Machine-learning estimates, not calculations

MgTe₂(110) (Pa3̄)/LiAlSi(110) (F4̄3m); surrogate r2SCAN+rVV10; ideal work of separation 1.02 J/m2
I4/mmm CaO2(001) on P-62m CaP(10-10); surrogate r2SCAN+rVV10; ideal work of separation 2.09 J/m2
Ni₃Sn₄(100) (C2/m)/CaWO₄(101) (I4₁/a); surrogate r2SCAN+rVV10 (remark: this method failed a lab check: work of separation); ideal work of separation 0.96 J/m2
R-3m NaInSe2(10-14) on Fm-3m Na2S(111); surrogate r2SCAN+rVV10; ideal work of separation 0.39 J/m2
CrB(111) (Cmcm)/C(111) (Fd3̄m); surrogate r2SCAN+rVV10 (remark: this method failed a lab check: work of separation); ideal work of separation 4.82 J/m2
TiN(100) (Fm3̄m)/Mg₂NF(001) (I4₁/amd); surrogate r2SCAN+rVV10 (remark: this method failed a lab check: work of separation); ideal work of separation 2.26 J/m2
Pa(110) (I4/mmm)/TaO₂(110) (P4₂/mnm); surrogate r2SCAN+rVV10; ideal work of separation 3.36 J/m2
Zr(0001) bonded to C40-structured TaSi₂(0001); surrogate r2SCAN+rVV10 (remark: this method has passed no lab check, and failed one on pairs that react); ideal work of separation 4.39 J/m2